Q: What does ML-r2SCAN+rVV10 with HSE06 band edges give for Ni₂In₃(0001) (P3̄m1)/ZrO₂(110) (Fm3̄m) (remark: this method failed a lab check)?
A: The Φ_Bn is 1.44 eV.